Estimates for ideal, clean interfaces

ML-predicted r2SCAN+rVV10 gives hexagonal LiO (0001) deposited on monoclinic BiVO4 (110) a work of separation of 0.84 J/m².
ML-predicted r2SCAN+rVV10 gives cubic ZrC (100) deposited on tetragonal Ag2BaGeS4 (001) (remark: this method failed a lab check: work of separation) a work of separation of 0.93 J/m².
ML-predicted r2SCAN+rVV10 gives hexagonal SrPd5 (10-10) deposited on cubic TmTl (111) a work of separation of 3.73 J/m².
ML-predicted r2SCAN+rVV10 gives cubic ZrC (100) deposited on orthorhombic P (010) (remark: this method failed a lab check: work of separation) a work of separation of 0.71 J/m².
ML-predicted r2SCAN+rVV10 predicts that monoclinic Nb6C5 (11-1) deposited on cubic TaN (100) has a work of separation of 3.43 J/m².
ML-predicted r2SCAN+rVV10 gives cubic HoTe (100) deposited on cubic Mo3Si (100) a work of separation of 2.09 J/m².
ML-predicted r2SCAN+rVV10 gives orthorhombic ScGe (010) deposited on tetragonal InGaP2 (100) [zincblende (110)] (remark: this method failed a lab check: work of separation) a work of separation of 1.48 J/m².
ML-predicted r2SCAN+rVV10 gives cubic SrF2 (111) deposited on cubic Rb2S (111) a work of separation of 0.18 J/m².
ML-predicted r2SCAN+rVV10 predicts that Fm-3m Rb2S(111) on C2/c Ta2O5(100) has a work of separation of 0.35 J/m².
ML-predicted r2SCAN+rVV10 gives the α-cristobalite-type SiO2 (001)–Ce (111) interface (remark: this method failed a lab check: a work of adhesion's change between two substrates) a work of separation of 2.83 J/m².
ML-predicted r2SCAN+rVV10 predicts that hexagonal HfB2 (10-11) deposited on cubic Mg2Si (111) (remark: this method failed a lab check: work of separation) has a work of separation of 1.57 J/m².
ML-predicted r2SCAN+rVV10 predicts that hexagonal AuSn (10-11) deposited on cubic ZrN (100) has a work of separation of 1.66 J/m².
ML-predicted r2SCAN+rVV10 predicts that F-43m NiMnSb(110) on P-6m2 MoP(0001) has a work of separation of 3.6 J/m².
ML-predicted r2SCAN+rVV10 gives Fm-3m MgO(100) on Cmc21 Al4CO4(010) a work of separation of 0.68 J/m².
ML-predicted r2SCAN+rVV10 predicts that cubic MgPd (110) deposited on rhombohedral Ca2AsI (0001) (remark: this method failed a lab check: work of separation) has a work of separation of 0.33 J/m².
ML-predicted r2SCAN+rVV10 gives Fm-3m CoSi2(111) on Pm-3m YPt3(111) a work of separation of 3.36 J/m².